Estimated by a model fitted to DFT

* Al2O3 (space group C2/m), Mn migration by the vacancy mechanism, θ-phase, on Al's site, paired with a vacancy of Al, charge -3: estimated r²SCAN migration barrier 2.61 eV
* SiC (space group No. 186), migration of the Lu_Si–V_Si pair, 4H, q = +3: ML-predicted r²SCAN migration barrier 4.7 eV
* zinc-blende AlAs (space group F-43m), Te on As's site next to interstitial Cl: ML-HSE binding energy E_b (neutral defects, > 0 is attractive) 1.61 eV
* ordered Hf0.5Zr0.5O2 (space group No. 7), nearest-neighbor Co_i–S_O pair, long-range-ordered alloy: surrogate HSE binding energy E_b (S_O²⁺ + Co_i²⁺ -> (S_O-Co_i)⁴⁺, > 0 is attractive) -0.26 eV
* HfO2 (space group Pca21), Sr on Hf's site next to interstitial Mn: ML-predicted HSE binding energy E_b (Sr_Hf²⁻ + Mn_i⁻ -> (Sr_Hf-Mn_i)³⁻, > 0 is attractive) 0.05 eV
* rutile SnO2 (space group No. 136), nearest-neighbor Sc_Sn–In_Sn pair: estimated HSE binding energy E_b (neutral defects, > 0 is attractive) 0.73 eV
* quartz-type GeO2, nearest-neighbor V_O–S_O pair: ML-predicted HSE binding energy E_b (S_O⁺ + V_O²⁺ -> (S_O-V_O)³⁺, > 0 is attractive) -0.55 eV
* 2H-MoS2, nearest-neighbor W_Mo–B_Mo pair: ML-estimated HSE binding energy E_b (B_Mo⁻ + W_Mo⁰ -> (B_Mo-W_Mo)⁻, > 0 is attractive) -0.1 eV
* hexagonal La2O3 (space group No. 164), nearest-neighbor O_i–B_La pair: estimated HSE binding energy E_b (B_La⁺ + O_i⁰ -> (B_La-O_i)⁺, > 0 is attractive) 0.48 eV
* AlN, diffusion of interstitial Si, q = +2: ML-r²SCAN migration barrier 1.35 eV
* zircon (ZrSiO4), nearest-neighbor W_Zr–K_Si pair: estimated HSE (remark: shallow levels aren't counted) transition level ε(3+/2+) measured from the VBM 0.58 eV
* diamond (C), nearest-neighbor O_C–N_C pair: surrogate HSE (remark: shallow levels aren't counted) transition level ε(+/0) measured from the VBM 2.21 eV
* beta-Si3N4, nearest-neighbor Re_Si–Re_Si pair: surrogate HSE binding energy E_b (Re_Si⁺ + Re_Si⁺ -> (Re_Si-Re_Si)²⁺, > 0 is attractive) -0.22 eV
* Cu2O (space group No. 224), nearest-neighbor Zn_Cu–Te_O pair: surrogate HSE (remark: shallow levels aren't counted) donor ionization energy (+/0) 0.47 eV
* diamond cubic Si (space group Fd-3m), Sc on Si's site next to interstitial F: ML-predicted HSE binding energy E_b (Sc_Si⁻ + F_i⁺ -> (Sc_Si-F_i)⁰, > 0 is attractive) 1.28 eV
* CuAu-I ordered In0.5Ga0.5As (space group No. 115), nearest-neighbor Si_Ga–Ba_Ga pair, long-range-ordered alloy: ML-estimated HSE binding energy E_b (E_F = E_v + E_g/2, > 0 is attractive) 0.46 eV